Machine-learning estimates, not calculations

Q: What does estimated r²SCAN give for cobalt hopping between interstitial positions in GaP (gallium phosphide) (charge state +2)?
A: The migration barrier is 0.73 eV.

Task: estimate the estimated r²SCAN result for $\mathrm{V_{Zn}}$-mediated $\mathrm{Si_{Zn}}$ diffusion in zinc blende ZnS (charge state 0).
Answer: migration barrier 2.21 eV

Q: What does estimated HSE06 give for the barium–chlorine complex ($\mathrm{Ba_{Zr}}$–$\mathrm{Cl_{O}}$) in m-zirconia?
A: The pair binding energy (positive means attraction) for $\mathrm{Ba_{Zr}}^{•}$ + $\mathrm{Cl_{O}}^{•••}$ → ($\mathrm{Ba_{Zr}}$–$\mathrm{Cl_{O}}$)$^{••••}$ is 0.77 eV.

Task: estimate the ML-HSE06 result for the lanthanum–lithium complex ($\mathrm{La_{Ge}}$–$\mathrm{Li_{Si}}$) in zinc blende Si$_{0.5}$Ge$_{0.5}$ (F-43m) (chemically ordered alloy) (remark: shallow levels aren't counted).
Answer: (0/-) level relative to the valence band maximum 0.53 eV

Task: estimate the ML-predicted r²SCAN result for oxygen hopping between interstitial positions in InP (indium phosphide) (charge state -2).
Answer: migration barrier 1.79 eV

Q: What does surrogate HSE06 give for the arsenic–gallium complex ($\mathrm{As_{Zn}}$–$\mathrm{Ga_{Zn}}$) in InGaZnO$_{4}$ (IGZO) (P2/m) (chemically ordered alloy)?
A: The pair binding energy (positive means attraction) for neutral pair from neutral constituents is -0.25 eV.

Task: estimate the surrogate HSE06 result for the calcium–gallium complex ($\mathrm{Ca_{In}}$–$\mathrm{Ga_{In}}$) in bixbyite indium oxide (remark: shallow levels aren't counted).
Answer: (0/-) level relative to the valence band maximum 0.9 eV

Task: estimate the ML-estimated HSE06 result for the phosphorus–zirconium complex ($\mathrm{P_{Al}}$–$\mathrm{Zr_{Al}}$) in alpha-alumina (R-3c).
Answer: pair binding energy (positive means attraction) for $\mathrm{P_{Al}}$′′ + $\mathrm{Zr_{Al}}^{×}$ → ($\mathrm{P_{Al}}$–$\mathrm{Zr_{Al}}$)′′ 1.82 eV